The numbers that follow are not calculations or measurements: all are machine-learned estimates of what the specified method would give. Some random noise has been added.

The separation energy per unit area (after relaxation, impurity kept on the side that minimizes the energy) obtained with ML-estimated r2SCAN for RuB$_{2}$(110) coated with Bi(0001), with chlorine at an areal density of 12.9 nm^-2 at the boundary (remark: not checked against measurements) is 0.60 J m-2.
With the ML-estimated r2SCAN+rVV10 functional, the relaxed work of adhesion for an interface holding fluorine at 1/4 monolayer coverage between Mg(0001) and LaB$_{6}$(111) (remark: this method has passed no lab check, and failed one on pairs that react) works out to about 1.2 J m-2.
The ML-estimated HSE06 functional places the interstitial detachment energy (cost of moving the added interstitial far from the cluster, all species neutral) for the defect in α-Ge made by adding the sulfur interstitial to a single S4V defect at 1.8 eV.
The segregation energy per dopant atom obtained with ML-estimated r2SCAN for a single gold interstitial at the CuSe$_{2}$/Ge(111) interface (remark: an idealized interface) is about -2.19 eV.
For substitutional zinc on the Ge site placed at the Tl-on-Ge(100) interface (remark: an idealized interface), ML-estimated r2SCAN gives the segregation energy (final minus initial energy as the dopant leaves the semiconductor interior for the best interface site) as -0.6 eV.
Modelling a tantalum interstitial neighboring a tungsten interstitial (Ta_i–W_i) in C-type scandium sesquioxide with ML-estimated HSE06, one finds that the binding energy (> 0 is attractive) for neutral pair from neutral constituents is 0.20 eV.
For La(111) bonded to CaF$_{2}$(110) with a sheet density of 4.8e14 oxygen atoms per cm² in between (remark: not checked against measurements), we find the ML-estimated r2SCAN relaxed separation work (lower of the values for leaving the impurity on the film or on the substrate) to be about 0.95 J m-2.
The ML-estimated r2SCAN result for the bulk-to-interface segregation energy of the S_i defect where amorphous Ga$_{2}$O$_{3}$ meets Ge(100) (remark: an idealized interface; a learned potential made the glass) is -2.3 eV.
